1. Cr₂AuS₄(111) surface (Fd-3m, no. 227): an ML model of the study of adsorption in HSE06 (starting from r²SCAN's structures) E_ad of H using HSE06 -0.38 eV
2. Al₂Y₃Li (P-3m1, no. 164): ML-DFT (r2SCAN) ΔH_f -0.34 eV per atom
3. FeGaCu₂O₄ (I4₁/amd, no. 141), neutral copper monovacancy, Cu-rich: ML-DFT (r2SCAN) ΔE_f 0.52 eV
4. Cd₅V₃O₁₂Cl (R3m, no. 160): ML-DFT (r2SCAN) shear modulus G 25.1 GPa
5. ZrCa₃Ge₂O₉ (P2₁/c, no. 14): ML-DFT (r2SCAN) average electron effective mass 0.53 m₀
6. NiBaO₂ (Cmcm, no. 63), fluorine replacing oxygen: ML-r²SCAN with HSE06 band edges (remark: further charges may be stable) E(0/-) - E_VBM 1.81 eV
7. disilicon dinitride oxide (010)–titanium nitride (001) interface: ML-r²SCAN+rVV10 with HSE06 band edges barrier height Φ_Bn 3.71 eV
8. Lu₂PbS₂O₁₄Te₂ (P-1, no. 2): ML-r²SCAN+U and HSE06 high-frequency dielectric constant ε_∞ 3.28
9. indium selenide bromide(001) surface (P4/nmm, no. 129): ML-r²SCAN+rVV10 IP 6.93 eV
10. Sr6Mg23 (Fm-3m): ML-r²SCAN, quasi-harmonic to first order α_V/3 at room temperature (r2SCAN) 19.8 ppm/K
11. amorphous Y85Nb12Al3 oxide: ML-r²SCAN+rVV10 (remark: a learned potential made the glass) Young's modulus (Y) 113 GPa
12. BeSnN2 (I-42d): ML-DFT (r2SCAN) bulk modulus B 171 GPa
13. manganese(III) fluoride (C2/c, no. 15): ML-r²SCAN+U and HSE06 high-frequency dielectric constant ε_∞ 2.82
14. SnInCuSe₄(001) surface (Imma, no. 74): ML-r²SCAN+rVV10 surface energy 0.46 J/m^2
15. Cr₄NiZnS₈(210) surface (F-43m, no. 216): ML-DFT (r2SCAN) surface energy 0.91 J/m^2
16. interface of BaGe₀.₅Ti₀.₅O₃ with silver niobate grown on SrHf₀.₂₅Ti₀.₇₅O₃(001): an ML model of a dielectric-dependent hybrid+SOC (remark: this method failed a lab check) conduction band offset E_c(second layer) − E_c(first layer) -1.39 eV
17. Lu2Sc3Te4 (I4/mmm): ML-DFT (r2SCAN) bulk modulus B 65 GPa
18. CaBe2As2 (P-3m1), interstitial Ca: ML-hybrid DFT (HSE06) (remark: further charges may be stable) E(+/0) - E_VBM 1.21 eV
19. Nb₅Se₄ (C2/m, no. 12): ML-DFT (r2SCAN) (remark: without LO-TO splitting) highest optical phonon frequency at Γ 270 1/cm
20. Ti₂Sr₃O₆(103) surface (I4/mmm, no. 139): ML-DFT (r2SCAN) workfunction 2.49 eV
21. Mg5Cd5Te2Se8 (P21/m), at 300 K: ML-r²SCAN+rVV10 lattice thermal conductivity without isotope scattering 2.32 W m-1 K-1
22. CdZnTe2 (P3m1), Al on Zn's site: ML-DD-RSH-CAM (remark: further charges may be stable) E(0/-) - E_VBM 2.27 eV
23. Ca₅FeSbMo₂O₁₃ (I4mm, no. 107): ML-hybrid DFT (HSE06) predicted bandgap 0.72 eV
24. ScHO (R-3m, no. 166): ML-DFT (r2SCAN) isotopically pure average lattice thermal conductivity at room temperature (r2SCAN, BTE) 12.0 W m-1 K-1
25. interface of In₀.₆₈₇₅Al₀.₃₁₂₅As₀.₇₅Sb₀.₂₅ with In₀.₅₆₂₅Al₀.₃₁₂₅Ga₀.₁₂₅As₀.₅Sb₀.₅ grown on InP(001): ML-HSE06+SOC (remark: this method failed a lab check) conduction band offset E_c(second layer) − E_c(first layer) 0.26 eV
26. amorphous Ga–Si–Sb (46 at.% Ga, 26 at.% Si and 28 at.% Sb): ML-r²SCAN+D3 (remark: a learned potential made the glass) ΔE_f -0.25 eV per atom
27. hexagonal cadmium sulfide (10-10)/cubic strontium oxide (100) junction: ML-r²SCAN+rVV10 with HSE06 band edges valence band offset E_v(film) − E_v(substrate) 0.23 eV
28. ScAlO3 (R-3c), interstitial O: ML-r²SCAN with HSE06 band edges (remark: further charges may be stable) E(+/0) - E_VBM 0.95 eV
29. TlLiGeO₄ (Pnma, no. 62): ML-DFT (r2SCAN) high-frequency dielectric constant ε_∞ 4.06
30. amorphous Si66Mg34 oxynitride with 50% N: ML-DFT (r2SCAN) (remark: a learned potential made the glass) static dielectric constant ε_0 8.5
31. Rh₃AlW₂ (P2/c, no. 13): ML-DFT (r2SCAN) bulk resistivity at room temperature 18.5 μΩ-cm
32. P63/mmc MgMoN2(0001) on P42/mnm SnO2(100): ML-r²SCAN+rVV10 (remark: this method failed a lab check) W_sep 2.40 J/m^2